- orthorhombic ordered Mg0.5Zn0.5S (Pna2_1), point defect S(Zn): ML-HSE (remark: further charges may be stable) charge-state transition level (+1/0) under the CBM 3.09 eV
- MgSi2Se5 (Cmcm), interstitial H: ML-DD-RSH-CAM (remark: further charges may be stable) charge-state transition level (+1/0) under the CBM 1.53 eV
- monoclinic Bi2 Na3 Np1 Te6 (C2/m), point defect Al(Np): ML-HSE (remark: further charges may be stable) charge-state transition level (+1/0) under the CBM 1.14 eV
- orthorhombic Mo2 O11 P2 (Pnma), point defect N(O): ML-r²SCAN with HSE06 band edges (remark: further charges may be stable) charge-state transition level (+1/0) under the CBM 3.15 eV
- monoclinic calcium pentafluoroaluminate (C2/c), point defect H(i): ML-r²SCAN with HSE06 band edges (remark: further charges may be stable) charge-state transition level (+1/0) under the CBM 3.46 eV
- orthorhombic C4H8N2O5 (Pnma), point defect F(O): ML-r²SCAN with HSE06 band edges (remark: further charges may be stable) charge-state transition level (+1/0) under the CBM 2.70 eV
- cubic lutetium gallium garnet (Ia-3d), point defect Sr(Ga): ML-r²SCAN with HSE06 band edges (remark: further charges may be stable) charge-state transition level (+1/0) under the CBM 4.35 eV
- olivine-type Ca2SiSe4, point defect Sb(Si): ML-HSE (remark: further charges may be stable) charge-state transition level (+1/0) under the CBM 1.66 eV
- Sn3N4 (Fd-3m), Se on N's site: ML-DD-RSH-CAM (remark: further charges may be stable) charge-state transition level (+1/0) under the CBM 0.00 eV
- Gd2CrO6 (P321), interstitial O: ML-r²SCAN with HSE06 band edges (remark: further charges may be stable) charge-state transition level (+1/0) under the CBM 1.65 eV
- monoclinic calcium pyrovanadate (C2/m), point defect Ni(V): ML-HSE (remark: further charges may be stable) charge-state transition level (+1/0) under the CBM 3.30 eV
- monoclinic ordered CaSe0.2S0.8 (C2/m), point defect As(S): ML-HSE (remark: further charges may be stable) charge-state transition level (+1/0) under the CBM 2.74 eV